ML-r2SCAN+rVV10 gives C13H19N3S2 (No. 4) a crystal binding energy relative to isolated atoms of 4.52 eV/atom.
ML-r2SCAN meta-GGA gives Li2Ca4ScBeSi5 (P4/mmm) a crystal binding energy relative to isolated atoms of 3.67 eV/atom.
ML-r2SCAN meta-GGA predicts that Ca5Zn4Ga (P4/mmm) has a crystal binding energy relative to isolated atoms of 2.19 eV/atom.
ML-r2SCAN meta-GGA predicts that intermetallic Sc5Pd4Cu (No. 123) has a crystal binding energy relative to isolated atoms of 4.85 eV/atom.